Estimates from a network trained on simulations for possibly hypothetical materials:

According to ML-HSE06+SOC, the Cd<sub>0.75</sub>Mg<sub>0.25</sub>S<sub>0.9375</sub>Te<sub>0.0625</sub>/In<sub>0.8125</sub>Ga<sub>0.1875</sub>As<sub>0.625</sub>P<sub>0.375</sub> heterojunction, (001) orientation, at the in-plane lattice constant of AlSb (remark: this method failed a lab check) has a ΔE<sub>c</sub> (second layer relative to the first layer) of -0.4 eV.

At the ML-r2SCAN meta-GGA level, a (20-1) slab of Cu<sub>5</sub>Sn<sub>2</sub>S<sub>7</sub> in C2 shows a surface energy of 0.5 J/m².

At the ML-r2SCAN meta-GGA level, a (-111) slab of MgZn<sub>6</sub>Cu<sub>7</sub>Ni in P1 shows a surface energy of 1.3 J/m².

According to ML-r2SCAN+rVV10, monolayer BiOCl on Pt(100) has an unrelaxed work of separation W<sub>sep</sub> of 0.6 J/m².

At the ML-HSE06+SOC level, the In<sub>0.4375</sub>Al<sub>0.375</sub>Ga<sub>0.1875</sub>As/In<sub>0.125</sub>Ga<sub>0.875</sub>As<sub>0.0625</sub>Sb<sub>0.9375</sub> heterojunction, (001) orientation, at the in-plane lattice constant of InP<sub>0.75</sub>Sb<sub>0.25</sub> (remark: this method failed a lab check) shows a ΔE<sub>v</sub> (first layer relative to the second layer) of -0.7 eV.

According to ML-r2SCAN meta-GGA, Zr<sub>2</sub>Zn<sub>3</sub>In<sub>3</sub> in Pmmm has a bulk modulus B of 98 GPa.

According to ML-r2SCAN+rVV10, Ir2S2BrCl in Pmm2 has an electron effective mass of 0.3 m_e.

According to ML-r2SCAN+rVV10 with HSE06 band edges, Al(001)/scheelite-structured LiYF<sub>4</sub>(112) has a φ<sub>Bn</sub> of 3.5 eV.